Surrogate-model predictions for real and hypothetical materials (not simulated directly):

We ran ML-r²SCAN on Ba2Cu5Si2 in C2/m and found that its predicted band-gap energy is 0.00 eV.

We ran ML-RPBE on an intermetallic Mg4ZnPb3(104) slab in P4/mmm and found that its ΔE_OH* (RPBE) is -1.13 eV.

When crystalline Ti3ScN4 deposited on alumina is calculated with ML-r²SCAN (remark: a learned potential made the glass), the ideal work of separation with unrelaxed surfaces is 1.25 J/m2.

We ran ML-r2SCAN with HSE06 band edges on a Re3B/cadmium sulfide (000-1) stack (remark: this method failed a lab check) and found that its n-SBH is 0.44 eV.

When SnW deposited on alumina is calculated with ML-r²SCAN (remark: a learned potential made the glass; this method failed a lab check), the Φ_m,eff is 4.44 eV.

When Hf2Mg4Ta6C9N3 in Cmmm is calculated with ML-r²SCAN, the ΔE_f is -0.78 eV atom⁻¹.

We ran ML-r²SCAN on an isolated P impurity in palladium (Pd) in P6_3/mmc and found that its solution energy referenced to the solute's elemental chemical potential is -1.14 eV.

We ran ML-r2SCAN+rVV10 with HSE06 band edges on the orthorhombic hafnium monosilicide (210)/cubic strontium telluride (100) contact (remark: this method failed a lab check) and found that its n-SBH is 0.88 eV.

When amorphous Ta-doped La2O3 (22 cation % Ta) is calculated with ML-r2SCAN+rVV10 (remark: a learned potential made the glass), the mass density is 6.77 g/cm³.

When a Cu2ZnSiTe2S2(100) slab in C2 is calculated with ML-r²SCAN, the DFT-r2SCAN COOH adsorption energy is 0.02 eV.

When Fe2Cu3Si2B2O13 in Pm is calculated with ML-HSE06, the predicted band-gap energy is 3.42 eV.

When R-3m Bi2Te2Se(0001) on F-43m InSb(111)A is calculated with ML-r2SCAN+rVV10 (remark: this method failed a lab check), the ideal work of separation (W_sep) is 0.35 J/m2.

We ran ML-r2SCAN, quasi-harmonic to first order on IrCu2Zn in Ima2 and found that its mean linear thermal expansion coefficient at 300 K from r2SCAN is 11.7 10⁻⁶/K.

When the (120) surface of Ba3AlAsN2 in Pmn21 is calculated with ML-r²SCAN, the IP is 2.06 eV.

We ran ML-r2SCAN+rVV10 on thallium (0001) in contact with BaO-ended barium zirconate (001) (remark: this method failed a lab check) and found that its separation work is 0.51 J/m2.

When intermetallic LaAuSn2 in P2_1/m is calculated with ML-r²SCAN, the predicted band-gap energy is 0.00 eV.

When tantalum (110) in contact with molybdenum trioxide (100) is calculated with ML-r2SCAN+rVV10 (remark: this method failed a lab check), the separation work is 3.91 J/m2.

We ran ML-r²SCAN on an intermetallic LaMg2In(112) slab in P4/mmm and found that its work function is 3.31 eV.

When ML tungsten disulfide contacted by molybdenum (100) is calculated with ML-r2SCAN+rVV10 with HSE06 band edges (remark: this method failed a lab check), the n-SBH is 0.70 eV.

We ran ML-r²SCAN on yttrium palladium silicide (YPd2Si2) in I4/mmm and found that its ΔE_f is -0.98 eV atom⁻¹.

When Al and In on each other's sites in In2AlN3 in Cmc21 (charge: 0) is calculated with ML-r²SCAN, the close anti-site pair energy is 0.64 eV.

We ran ML-r2SCAN+rVV10 on ML titanium trisulfide contacted by Cu3Au (111) and found that its work of separation without relaxation is 1.04 J/m2.

When YSi on H-terminated diamond(001) is calculated with ML-r²SCAN, the interface energy per unit area is 1.39 J/m2.

When amorphous Sb54Sc26Ta20 oxide is calculated with an ML model of a learned potential, the mass density is 4.95 g/cm³.

We ran ML-r²SCAN on an intermetallic La2PtCu(10-1) slab in P2_1/m and found that its work function is 2.55 eV.

When an amorphous SiO2–HfO2 dielectric stack incorporating a layer of Cs–Na–O with cation fractions of 50% Cs and 50% Na is calculated with ML-r²SCAN (remark: a learned potential made the glass; this method failed a lab check; the HfO2 is largely crystalline), the Vth change is -2.055 V.

We ran ML-r²SCAN on lutetium molybdenum germanide (LuMoGe) in Pnma and found that its bulk resistivity at room temperature is 47 uOhm cm.

When a Po-for-Br substitution in ordered MgBr0.5Cl1.5 in R-3m is calculated with ML-HSE06 (remark: further charges may be stable), the (1+/0) thermodynamic transition level above the valence band edge is 1.95 eV.

We ran ML-GGA-PBEsol on intermetallic YCo6Sn6 in P6/mmm and found that its bulk resistivity at room temperature is 62 uOhm cm.

We ran ML-r2SCAN+rVV10 on a Ca(H2PO4)2·H2O(201) slab in P-1 and found that its specific surface energy is 0.45 J/m2.

When barium zirconium molybdenum oxide (Ba24ZrMo7O48) in P1 is calculated with ML-HSE06, the electronic contribution to the dielectric constant is 4.00.

When a Nb3Au/AlGaN2 (10-10) stack is calculated with ML-r²SCAN, the interface energy per unit area is 1.16 J/m2.